Cs3I9Co2 [P63/mmc] has an ML-estimated lattice parameter c of approximately 9.90 Å.

It is known that Rb2Ge2Pb2O7 [P-3] has an ML-estimated lattice parameter c of 12.2 Å.